ML estimates for materials that may not exist

Calculations on the crystalline TaZrC2–a-HfO2 interface with ML-DFT-r2SCAN (remark: a learned potential made the glass; this method failed a lab check) yield an effective workfunction Φ_eff of 3.91 eV.